Estimates, from a fitted model

compound | ML-estimated volume per atom [Å³]
TlAl5Te8: 32.4
Tm0.096Sc0.9389Ca0.0391La0.926O3 (Ia-3): 13.50
Ce2BiS2: 27.4
NiHgSe2O6: 13.80
CeRhCd: 21.8
Mg3Ga2As2H18O20: 8.90
AlBi9Br9: 34.6
AlPd5P: 14.45
sodium ferric sulfate: 12.43
Yb7InFe3NiGe12: 18.90
GaHgC4N4 (Pbcm): 20.7
Pb0.89Mn0.11I2: 40.4
Na2SrHfP2O9: 13.02
Rb3ScCl5.94Br0.06: 32.0
CsTi4NiH12O (P21/c): 9.96
Mg3AlPd2: 17.28
CuO2PCl3: 19.30
selenium(IV) fluoride: 15.68
KAl2H7: 12.33
Ga1.2Cu0.4O2.6: 10.63
K3Nb5O14: 14.67
RbAg2BiS3: 25.4
ErHBr: 19.59
NaZnSClO4: 14.77